Surrogate-model predictions

Calculations on a TiGa3(112)/PtSb(10-10) stack with surrogate r2SCAN+rVV10 yield a W_sep of 1.65 J/m2.
With surrogate r2SCAN+rVV10, we obtain for a Zr5Al3C(0001)/Rh(111) stack a W_sep of 4.87 J/m2.
With surrogate r2SCAN+rVV10, we obtain for Cmce CoGe2(110) on C2/m Nb6C5(11-1) a W_sep of 3.54 J/m2.
Calculations on an AlInAs2(112) [zincblende (110)]/ZnTe(110) stack with surrogate r2SCAN+rVV10 yield a W_sep of 1.21 J/m2.
With surrogate r2SCAN+rVV10, we obtain for a Ni5Ge3(100)/Ca(111) stack a W_sep of 2.49 J/m2.
Calculations on a RbLuS2(10-14)/RbLaO2(10-14) stack with surrogate r2SCAN+rVV10 yield a W_sep of 0.65 J/m2.
With surrogate r2SCAN+rVV10, we obtain for a ScPt(110)/Ni3S2(01-12) stack a W_sep of 2.71 J/m2.
Calculations on a Hf2N2S(0001)/PtO2(100) stack with surrogate r2SCAN+rVV10 yield a W_sep of 2.77 J/m2.
With surrogate r2SCAN+rVV10, we obtain for Fddd TiGe2(010) on P42/mnm MnF2(101) (remark: this method failed a lab check: work of separation) a W_sep of 0.74 J/m2.
With surrogate r2SCAN+rVV10, we obtain for Co(0001) on Ta2O5(111) (remark: this method failed a lab check: a work of adhesion's change between two substrates) a W_sep of 1.23 J/m2.
With surrogate r2SCAN+rVV10, we obtain for Fe(110) on SiO2(0001) (quartz structure) (remark: this method failed a lab check: a work of adhesion's change between two substrates) a W_sep of 0.37 J/m2.
Calculations on a La4Ti3O12(10-14)/InPO4(011) stack with surrogate r2SCAN+rVV10 yield a W_sep of 1.61 J/m2.
With surrogate r2SCAN+rVV10, we obtain for a Ti5Al2C3(0001)/Cu2CdSiTe4(103) stack (remark: this method failed a lab check: work of separation) a W_sep of 2.83 J/m2.
With surrogate r2SCAN+rVV10, we obtain for a RbLaSe2(10-14)/TeO2(101) stack a W_sep of 0.7 J/m2.
Calculations on a TaN(10-10) [P-62m]/LaMg3(111) stack with surrogate r2SCAN+rVV10 yield a W_sep of 3.33 J/m2.
Calculations on Pm-3m NbIr3(110) on R-3 CaSnO3(0001) with surrogate r2SCAN+rVV10 (remark: this method failed a lab check: work of separation) yield a W_sep of 1.28 J/m2.